Estimates for ideal, clean interfaces

Formula & Functional & Remark & Result \\
\hline
cubic MgPd(110)/hexagonal BN(0001) interface & ML-estimated r2SCAN+rVV10 & this method failed a lab check: work of separation & separation work 0.4 J/m2 \\
Ni(001) on TiC(001) (rock salt structure) & ML-estimated r2SCAN+rVV10 & this method has passed no lab check, and failed one on pairs that react & ideal work of separation (W_sep) 3.6 J/m2 \\
trigonal AlPO4(0001)/hexagonal Na3P(10-10) interface & ML-estimated r2SCAN+rVV10 & - & separation work 2 J/m2 \\
I4/mmm WSi2(001) on Pm-3m ScRh3(100) & ML-estimated r2SCAN+rVV10 & - & separation work 5.6 J/m2 \\